Crystal; Functional; Remark; Work of separation [J m⁻²]
Sr₂Si(010)/Ba₂TiSi₂O₈(100) interface; ML-r²SCAN+rVV10; this method failed a lab check; 1.21
SiC₂N₄(100)/SrH₂(100) interface; ML-r²SCAN+rVV10; this method failed a lab check; 1.43
P63/mmc Ru(10-10) on I-42m Zr3GeO8(001); ML-r²SCAN+rVV10; this method failed a lab check; 1.92
CaGeN₂(001)/CuS₂(100) interface; ML-r²SCAN+rVV10; this method failed a lab check; 1.72
cubic GaN(100)/WC(10-10) interface; ML-r²SCAN+rVV10; this method failed a lab check; 4.14
P63/mmc InGaO3(11-20) on F-43m YNiSb(100); ML-r²SCAN+rVV10; this method failed a lab check; 2.00
LiF(100)/ZrC(100) interface; ML-r²SCAN+rVV10; this method failed a lab check; 0.52
PdCoO₂(01-15)/Ta(110) interface, fit 3; ML-r²SCAN+rVV10; this method failed a lab check; 4.52
I-42m Cu2ZnGeSe4(001) on F-43m CdTe(111)B, fit 2; ML-r²SCAN+rVV10; this method failed a lab check; 0.83
P4/mmm TiAl(101) on Pnma SnSe(100); ML-r²SCAN+rVV10; this method failed a lab check; 1.40
CuAl₂(110)/Ge(100) interface, fit 3; ML-r²SCAN+rVV10; this method failed a lab check; 1.75
HgCdTe₂(100) [zincblende (110)]/AlGaN₂(010) [wurtzite (10-10)] interface; ML-r²SCAN+rVV10; this method failed a lab check; 0.86
Te(10-10)/Sc₂Si₂O₇(110) interface; ML-r²SCAN+rVV10; this method failed a lab check; 0.28
Bi₂MoO₆(110)/Si(100) interface, fit 2; ML-r²SCAN+rVV10; this method failed a lab check; 1.64
SrS₂(112)/AgGaTe₂(103) interface; ML-r²SCAN+rVV10; this method failed a lab check; 0.79
Pnma Ca2Ge(001) on Cmcm InPO4(010); ML-r²SCAN+rVV10; this method failed a lab check; 2.26
WS₂(0001)/In₂Se₃(10-10) interface; ML-r²SCAN+rVV10; this method failed a lab check; 0.20
TiRu(100)/Ge₂As₂Te₅(0001) interface; ML-r²SCAN+rVV10; this method failed a lab check; 2.79
P-6m2 WC(10-11) on Fm-3m Ir2P(100); ML-r²SCAN+rVV10; this method failed a lab check; 5.86
LaSn₃(110)/cubic C(110) interface; ML-r²SCAN+rVV10; this method failed a lab check; 2.57
ZrN(100)/CdZnTe₂(001) [zincblende (100)] interface; ML-r²SCAN+rVV10; this method failed a lab check; 1.02
Pbcn AlTaO4(010) on Immm CsS(010); ML-r²SCAN+rVV10; this method failed a lab check; 0.72
NbB(010)/YAlO₃(001) interface; ML-r²SCAN+rVV10; this method failed a lab check; 2.41
LuMg(110)/hexagonal MoTe₂(0001) interface; ML-r²SCAN+rVV10; this method failed a lab check; 0.97
ScAlN₂(010) [wurtzite (10-10)]/Ba₃MgNb₂O₉(0001) interface; ML-r²SCAN+rVV10; this method failed a lab check; 1.73
RuO₂(100)/Cu₂O(111) interface; ML-r²SCAN+rVV10; this method failed a lab check; 1.61
trigonal La₂O₃(0001)/RuO₂(101) interface; ML-r²SCAN+rVV10; this method failed a lab check; 1.67
CuAl₂(101)/cubic ZrO₂(111) interface; ML-r²SCAN+rVV10; this method failed a lab check; 1.05
Pnnm RuSb2(101) on F-43m CdS(110); ML-r²SCAN+rVV10; this method failed a lab check; 0.92
Mg(10-10)/Ir₃B(101) (I4/mcm) interface; ML-r²SCAN+rVV10; this method failed a lab check; 3.58
Pt₂Ge₃(100)/CdTe(100) interface, fit 2; ML-r²SCAN+rVV10; this method failed a lab check; 1.23
Sn(100)/BPO₄(100) interface; ML-r²SCAN+rVV10; this method failed a lab check; 0.19